compound  symmetry  theory  conduction-band density-of-states effective mass [m_e]
beryllium molybdenum nitride (Be<sub>3</sub>MoN<sub>4</sub>)  #31  ML-r2SCAN meta-GGA  3.2